Surrogate-model predictions

wurtzite ZnO (space group P63mc), Be on Zn's site next to Sb on Zn's site by ML-estimated hybrid DFT (HSE06) → binding energy E$_b$ for Fermi energy at the valence band edge (positive if bound) 0.12 eV
3C-SiC (space group F$\bar{4}$3m), silver-silicon pair ($\mathrm{Ag_{Si}}$–$\mathrm{Si_{i}}$) by ML-estimated hybrid DFT (HSE06) → binding energy E$_b$ for $\mathrm{Ag_{Si}}$′ + $\mathrm{Si_{i}}^{••}$ → ($\mathrm{Ag_{Si}}$–$\mathrm{Si_{i}}$)$^{•}$ (positive if bound) 2.63 eV
h-BN, Zn on B's site next to interstitial Na by ML-hybrid DFT (HSE06) → binding energy E$_b$ for Fermi energy at mid-gap (positive if bound) 1.72 eV
zinc-blende Si$_{0.5}$Ge$_{0.5}$ (space group F$\bar{4}$3m), hydrogen-lithium pair ($\mathrm{H_{i}}$–$\mathrm{Li_{i}}$), ordered arrangement of the alloy atoms by ML-hybrid DFT (HSE06) → binding energy E$_b$ for $\mathrm{H_{i}}^{•}$ + $\mathrm{Li_{i}}^{•}$ → ($\mathrm{H_{i}}$–$\mathrm{Li_{i}}$)$^{••}$ (positive if bound) -0.19 eV
theta-Al$_2$O$_3$, indium-sodium pair ($\mathrm{In_{Al}}$–$\mathrm{Na_{Al}}$) by ML-hybrid DFT (HSE06) → binding energy E$_b$ for $\mathrm{In_{Al}}^{×}$ + $\mathrm{Na_{Al}}^{×}$ → ($\mathrm{In_{Al}}$–$\mathrm{Na_{Al}}$)$^{×}$ (positive if bound) 0.11 eV
β-Ga2O3 (space group C2/m), In on Ga's site next to interstitial Na by ML-predicted hybrid DFT (HSE06) → binding energy E$_b$ for $\mathrm{In_{Ga}}^{×}$ + $\mathrm{Na_{i}}^{•}$ → ($\mathrm{In_{Ga}}$–$\mathrm{Na_{i}}$)$^{•}$ (positive if bound) 0.05 eV
zircon-type HfSiO$_4$, nitrogen-phosphorus pair ($\mathrm{N_{O}}$–$\mathrm{P_{Hf}}$) by ML-estimated hybrid DFT (HSE06) → binding energy E$_b$ for $\mathrm{N_{O}}$′ + $\mathrm{P_{Hf}}^{•}$ → ($\mathrm{N_{O}}$–$\mathrm{P_{Hf}}$)$^{×}$ (positive if bound) 1.62 eV
β-Si$_3$N$_4$ (space group P6$_3$/m), silver-tin pair ($\mathrm{Ag_{Si}}$–$\mathrm{Sn_{Si}}$) by surrogate hybrid DFT (HSE06) → binding energy E$_b$ for $\mathrm{Ag_{Si}}^{•}$ + $\mathrm{Sn_{Si}}^{×}$ → ($\mathrm{Ag_{Si}}$–$\mathrm{Sn_{Si}}$)$^{•}$ (positive if bound) 0.13 eV
bixbyite In$_2$O$_3$ (space group Ia$\bar{3}$), fluorine-lithium pair ($\mathrm{F_{O}}$–$\mathrm{Li_{In}}$) by ML-hybrid DFT (HSE06) → binding energy E$_b$ for neutral defects (positive if bound) 2.63 eV
alpha-quartz SiO$_2$, beryllium-hydrogen pair ($\mathrm{Be_{Si}}$–$\mathrm{H_{i}}$) by ML-predicted hybrid DFT (HSE06) → binding energy E$_b$ for $\mathrm{Be_{Si}}$′ + $\mathrm{H_{i}}^{•}$ → ($\mathrm{Be_{Si}}$–$\mathrm{H_{i}}$)$^{×}$ (positive if bound) 2.51 eV
monoclinic ZrO$_2$, iron-tungsten pair ($\mathrm{Fe_{Zr}}$–$\mathrm{W_{Zr}}$) by ML-hybrid DFT (HSE06) → binding energy E$_b$ for $\mathrm{Fe_{Zr}}^{×}$ + $\mathrm{W_{Zr}}^{••}$ → ($\mathrm{Fe_{Zr}}$–$\mathrm{W_{Zr}}$)$^{••}$ (positive if bound) 0.2 eV
GaN, zirconium-carbon pair ($\mathrm{Zr_{Ga}}$–$\mathrm{C_{i}}$) by ML-predicted hybrid DFT (HSE06) → binding energy E$_b$ for $\mathrm{Zr_{Ga}}^{•}$ + $\mathrm{C_{i}}$′ → ($\mathrm{Zr_{Ga}}$–$\mathrm{C_{i}}$)$^{×}$ (positive if bound) 1.26 eV
sinoite (Si$_2$N$_2$O), germanium-sulfur pair ($\mathrm{Ge_{Si}}$–$\mathrm{S_{O}}$) by estimated hybrid DFT (HSE06) → binding energy E$_b$ for $\mathrm{Ge_{Si}}$′′ + $\mathrm{S_{O}}^{×}$ → ($\mathrm{Ge_{Si}}$–$\mathrm{S_{O}}$)′′ (positive if bound) 1.09 eV
polar orthorhombic HfO$_2$ (space group Pca2$_1$), tin-tellurium pair ($\mathrm{Sn_{Hf}}$–$\mathrm{Te_{O}}$) by ML-predicted hybrid DFT (HSE06) → binding energy E$_b$ for Fermi level at the host's own trapped hole's level (positive if bound) 0.18 eV
ZnTe, carbon-carbon pair ($\mathrm{C_{Te}}$–$\mathrm{C_{Te}}$) by ML-hybrid DFT (HSE06) → binding energy E$_b$ for neutral defects (positive if bound) 0.83 eV
diamond cubic Si (space group Fd-3m), P on Si's site next to interstitial Cu by ML-hybrid DFT (HSE06) → binding energy E$_b$ for $\mathrm{P_{Si}}^{•}$ + $\mathrm{Cu_{i}}^{•}$ → ($\mathrm{P_{Si}}$–$\mathrm{Cu_{i}}$)$^{••}$ (positive if bound) -0.46 eV
zinc-blende GaAs (space group F-43m), Zr on Ga's site next to a vacancy of As by surrogate hybrid DFT (HSE06) → binding energy E$_b$ for Fermi energy at the valence band edge (positive if bound) 0.05 eV
ZrSiO4 (space group I41/amd), Ba on Si's site next to Ti on Zr's site by estimated hybrid DFT (HSE06) → binding energy E$_b$ for $\mathrm{Ba_{Si}}^{•}$ + $\mathrm{Ti_{Zr}}^{×}$ → ($\mathrm{Ba_{Si}}$–$\mathrm{Ti_{Zr}}$)$^{•}$ (positive if bound) 1.1 eV
AlN, arsenic-magnesium pair ($\mathrm{As_{N}}$–$\mathrm{Mg_{Al}}$) by ML-estimated hybrid DFT (HSE06) → binding energy E$_b$ for $\mathrm{As_{N}}^{×}$ + $\mathrm{Mg_{Al}}$′ → ($\mathrm{As_{N}}$–$\mathrm{Mg_{Al}}$)′ (positive if bound) -0.12 eV
tetragonal SrTiO3 (space group I4/mcm), Mg on Ti's site next to interstitial Cr by estimated hybrid DFT (HSE06) → binding energy E$_b$ for Fermi level at the host's own trapped hole's level (positive if bound) 0.42 eV
AlAs, silicon-zinc pair ($\mathrm{Si_{Al}}$–$\mathrm{Zn_{Al}}$) by ML-hybrid DFT (HSE06) → binding energy E$_b$ for $\mathrm{Si_{Al}}^{•}$ + $\mathrm{Zn_{Al}}$′ → ($\mathrm{Si_{Al}}$–$\mathrm{Zn_{Al}}$)$^{×}$ (positive if bound) 0.38 eV
HfZrO4 (space group Pc), Be on Hf's site next to Se on O's site, an ordered alloy by estimated hybrid DFT (HSE06) → binding energy E$_b$ for neutral defects (positive if bound) 3.91 eV
CdTe, arsenic-nitrogen pair ($\mathrm{As_{Te}}$–$\mathrm{N_{Te}}$) by ML-predicted hybrid DFT (HSE06) → binding energy E$_b$ for neutral defects (positive if bound) 0.79 eV
cubic Y$_2$O$_3$, boron-sodium pair ($\mathrm{B_{Y}}$–$\mathrm{Na_{i}}$) by ML-predicted hybrid DFT (HSE06) → binding energy E$_b$ for $\mathrm{B_{Y}}^{•}$ + $\mathrm{Na_{i}}^{•}$ → ($\mathrm{B_{Y}}$–$\mathrm{Na_{i}}$)$^{••}$ (positive if bound) 0.53 eV